# ML estimates for known or invented materials (not calculations)

Ni2GeTe in Pmmn, neutral Te vacancy, Te-rich
functional: ML-r²SCAN
defect formation energy: 1.92 eV

Ni4Ta2O9 in Pbcn, neutral vacant O site, O-rich
functional: ML-r²SCAN+U+rVV10
defect formation energy: 5.19 eV

SrMn2AsP in I4mm, neutral vacant P site, P-rich
functional: ML-r²SCAN+rVV10
defect formation energy: 3.47 eV

Hf2TiN4 in R-3m, neutral vacant N site, N-rich
functional: ML-r²SCAN
defect formation energy: 2.06 eV

Cu2MgSiSeS3 in Pmn21, neutral vacant S site, S-rich
functional: ML-r²SCAN
defect formation energy: 3.20 eV

Bi3YS6 in R-3, neutral vacant Bi site, Bi-rich
functional: ML-r²SCAN+rVV10
defect formation energy: 3.43 eV

C12H10N2O in Pc, neutral vacant H site, H-rich
functional: ML-r²SCAN
defect formation energy: 1.87 eV

CdSiTe in P3m1, neutral vacant Cd site, Cd-rich
functional: ML-r²SCAN+rVV10
defect formation energy: 0.40 eV

Ca3Be2As2Te2 in P-3m1, neutral vacant Te site, Te-rich
functional: ML-r²SCAN+rVV10
defect formation energy: 4.41 eV

AcPd2Sn2 in Fddd, neutral vacant Pd site, Pd-rich
functional: ML-r²SCAN
defect formation energy: 1.36 eV

germanium(II) sulfide in R3m, neutral vacant S site, S-rich
functional: ML-r²SCAN+rVV10
defect formation energy: 2.28 eV

Bi4MnTe7 in P-3m1, neutral vacant Te site, Te-rich
functional: ML-r²SCAN+D4
defect formation energy: 1.78 eV

MgHfZr4 in P21/m, neutral vacant Zr site, Zr-rich
functional: ML-r²SCAN
defect formation energy: 2.06 eV

AlGe2N3 in Pca21, neutral vacant N site, N-rich
functional: ML-r²SCAN
defect formation energy: 3.30 eV

Pt2MnAl in C2/m, neutral vacant Pt site, Pt-rich
functional: ML-r²SCAN
defect formation energy: 1.74 eV

YAl9Sn3Ru3Pt7 in I-4m2, neutral vacant Al site, Al-rich
functional: ML-r²SCAN
defect formation energy: 2.62 eV

TaAl in P4/mmm, neutral Ta vacancy, Ta-rich
functional: ML-r²SCAN
defect formation energy: 1.98 eV

ZrBi2 in Fddd, neutral Zr vacancy, Zr-rich
functional: ML-r²SCAN
defect formation energy: 1.79 eV

GaHf4N3 in P63/mmc, neutral Ga vacancy, Ga-rich
functional: ML-r²SCAN
defect formation energy: 2.89 eV

Cr5GeB2 in I4/mcm, neutral vacant Ge site, Ge-rich
functional: ML-r²SCAN
defect formation energy: 2.62 eV

Li2Ti3O6 in Fddd, neutral vacant O site, O-rich
functional: ML-r²SCAN
defect formation energy: 6.08 eV

LaPdMg3 in I4mm, neutral vacant La site, La-rich
functional: ML-r²SCAN
defect formation energy: 2.76 eV

Ba4PtTi3O12 in P3m1, neutral vacant O site, O-rich
functional: ML-HSE
defect formation energy: 2.68 eV

MgMo6Te8 in P-1, neutral vacant Te site, Te-rich
functional: ML-r²SCAN
defect formation energy: 2.35 eV

SrGeSO6 in P312, neutral S vacancy, S-rich
functional: ML-r²SCAN
defect formation energy: 10.34 eV

Zn8Hg4Te9Se3 in R3m, neutral vacant Zn site, Zn-rich
functional: ML-r²SCAN+rVV10
defect formation energy: 1.88 eV

In2Ag2Hf3Se8 in C2/m, neutral vacant Se site, Se-rich
functional: ML-r²SCAN+rVV10
defect formation energy: 2.56 eV

Ho6Ni13Ga3 in R-3m, neutral Ho vacancy, Ho-rich
functional: ML-r²SCAN
defect formation energy: 2.26 eV

Ca2TcB6MoW4 in Amm2, neutral vacant Ca site, Ca-rich
functional: ML-r²SCAN
defect formation energy: 2.26 eV

ZrAuGa in P63/mmc, neutral vacant Ga site, Ga-rich
functional: ML-r²SCAN
defect formation energy: 1.91 eV

YTiSi in P4/nmm, neutral vacant Si site, Si-rich
functional: ML-r²SCAN
defect formation energy: 3.55 eV

HfNbAg in P4/nmm, neutral vacant Hf site, Hf-rich
functional: ML-r²SCAN
defect formation energy: 3.30 eV